Within ML-r2SCAN+rVV10, amorphous P3Se97 (remark: a learned potential made the glass) is found to have a mean coordination of 2.1. Within ML-r2SCAN, SrPdTeO6 (P312) is found to have a vibrational free energy (50 K) of 70.7 meV/atom. intermetallic CaAl6Zn6 (P6/mmm) was studied in ML-r2SCAN, where its interband ε2 (0.5 eV) equals 168. CeIr2B2C (I4/mmm) was studied in ML-r2SCAN, where its universal anisotropy index equals 1.09.